Li$_{3}$Ba$_{2}$TaN$_{4}$ (lithium barium tantalum nitride) in C2/c was studied in ML-r2SCAN, where its wavenumber ν̃ of the most intense IR line equals 677 cm-1.
ZnGeB$_{2}$O$_{6}$ in R$\bar{3}$ was studied in ML-r2SCAN, where its wavenumber ν̃ of the most intense IR line equals 1273 cm-1.